Output of a DFT surrogate for possibly hypothetical materials:

| Crystal | Symmetry | Case | Method | Remark | Result |
|---|---|---|---|---|---|
| amorphous Si0.65B0.25P0.1Ox | - | - | ML-r2SCAN with HSE06's shift | a learned potential made the glass; this method failed a lab check | predicted Tauc gap 8.1 eV |
| La2MgSi2 | P4/mbm | - | ML-r²SCAN | - | intraband plasma frequency 2.3 eV |
| SrZr0.25Sn0.75O3/BaTi0.25Ge0.75O3 on PbSnO3(001) | - | - | an ML model of a dielectric-dependent hybrid with spin–orbit coupling | this method failed a lab check | valence band discontinuity ΔEv (positive if higher in the first layer) -0.8 eV |
| C12H12Cl4N2Au | P2_1/c | - | ML-r2SCAN+rVV10 | - | electron band mass 5 m_0 |
| antimonene monolayer/Pt3Sn (111) | - | - | ML-r2SCAN+rVV10 with HSE06 band edges | this method failed a lab check | n-type SBH 0.8 eV |
| PdCu4O5 | P4/mmm | - | ML-r²SCAN | - | incompressibility 165 GPa |
| a-SiO2/a-HfO2 (oxide layer: 75% Th + 25% Ca) | - | - | ML-r²SCAN | a learned potential made the glass; this method failed a lab check; the HfO2 is largely crystalline | threshold voltage shift -0.54 V |
| Pd2Ga on c-BN(001) | - | - | ML-r2SCAN with HSE06 band edges | this method failed a lab check | n-type SBH 3.4 eV |
| monolayer PdSe2 on Sn(100) | - | - | ML-r2SCAN+rVV10 with HSE06 band edges | this method failed a lab check | n-type SBH 0.7 eV |
| CeS2 | R-3m | - | ML-HSE06 | - | predicted band gap 1.9 eV |
| Hg4I2BrCl | C222_1 | - | ML-r2SCAN+rVV10 | - | formation energy from the elements -0.4 eV atom⁻¹ |
| SiSe2 | Fdd2 | (210) surface | ML-r²SCAN | - | r²SCAN ΔE_ads(O) 0.4 eV |